crystal & symmetry & functional & remark & result \\
\hline
Nb$_{2}$Pd$_{3}$Au$_{3}$ & No. 47 & ML-r²SCAN & - & plasma energy 4.01 eV \\
Pnma Ir2Si(100) on C2/c Ta2O5(100) & - & ML-r2SCAN+rVV10 & this method failed a lab check & work of separation 1.69 J/m2 \\